AlCrSbO₆ (space group P4₂nm); ML-r2SCAN+U and HSE06; static dielectric constant: 18
KOs(SSi4)2 (space group C2/m); ML-r2SCAN+U and HSE06; static dielectric constant: 13
ZnPtF₆ (space group P-31c); ML-DFT-r2SCAN; static dielectric constant: 5.5
SnSO₄ (space group P-1); ML-r2SCAN and r2SCAN+rVV10; static dielectric constant: 23
BaMgMo₂O₈ (space group P-3m1); ML-DFT-r2SCAN; static dielectric constant: 9
Ba₂NI (space group R-3m); ML-r2SCAN and r2SCAN+rVV10; static dielectric constant: 31
BiCdS₂Cl (space group P2₁/m); ML-DFT-r2SCAN; static dielectric constant: 29
SrBiAgSe₃ (space group Cmcm); ML-r2SCAN and r2SCAN+rVV10; static dielectric constant: 59
CaZnTeO₅ (space group C2/c); ML-DFT-r2SCAN; static dielectric constant: 12
AgInHfS₄ (space group P4₁22); ML-r2SCAN and r2SCAN+rVV10; static dielectric constant: 16
AgZrTeO₆ (space group C2/c); ML-r2SCAN and HSE06; static dielectric constant: 13
BaCoF₄ (space group Cc); ML-PBEsol+U; static dielectric constant: 12
KLi₂PSe₄ (space group I-42m); ML-r2SCAN and r2SCAN+rVV10; static dielectric constant: 8
AcGaN₂ (space group I-42d); ML-DFT-r2SCAN; static dielectric constant: 29
NiV₄O₉ (space group R-3); ML-PBEsol+U; static dielectric constant: 24
ScSnF₇ (space group Pmc2₁); ML-r2SCAN and HSE06; static dielectric constant: 7
Ca₂CdBiSb (space group Cmc2₁); ML-r2SCAN and r2SCAN+rVV10; static dielectric constant: 21
Sr₅USn₃Se₆S₄ (space group C2); ML-DFT-r2SCAN; static dielectric constant: 29
KNbO₃ (space group R3c); ML-DFT-HSE06; static dielectric constant: 37
CdBe₃Se₄ (space group P-43m); ML-r2SCAN and r2SCAN+rVV10; static dielectric constant: 8
NaYSi₂O₆ (space group C2/c); ML-DFT-r2SCAN; static dielectric constant: 8
Bi4As2Pb2CO12 (space group Pcc2); ML-DFT-r2SCAN; static dielectric constant: 26
K₃NaCa₄Zr₄Ta₄O₂₄ (space group P-1); ML-r2SCANh; static dielectric constant: 40
Ag₂Cd(SO₄)₂ (space group P6₃/mmc); ML-DFT-r2SCAN; static dielectric constant: 10
Mg₃Sc₂S₆ (space group I4/mmm); ML-r2SCAN and r2SCAN+rVV10; static dielectric constant: 19
NiGa11Fe3O24 (space group Cm); ML-DFT-r2SCAN; static dielectric constant: 17
SnBr₃ (space group P2₁/m); ML-r2SCAN and r2SCAN+rVV10; static dielectric constant: 10
Li₂HgSnO₄ (space group P-1); ML-DFT-r2SCAN; static dielectric constant: 13
Ag₂SnTeS₂ (space group Cmc2₁); ML-r2SCAN+rVV10; static dielectric constant: 12
Ba₃Sr₂H₁₀ (space group P-6m2); ML-DFT-r2SCAN; static dielectric constant: 12
Y2CuGe4O12 (space group P-1); ML-r2SCAN+U and HSE06; static dielectric constant: 9
Pt2SnO6 (space group C2/m); ML-r2SCAN and r2SCAN+rVV10; static dielectric constant: 10